Surrogate-model predictions

| formula | symmetry | system | theory | binding energy (positive if they attract) (Al_Hf(0) + Ni_Hf(+1) → Al_Hf–Ni_Hf(+1)) [eV] |
|---|---|---|---|---|
| HfO2 | Pca21 | Al on Hf's site next to Ni on Hf's site | ML-HSE | 0.94 |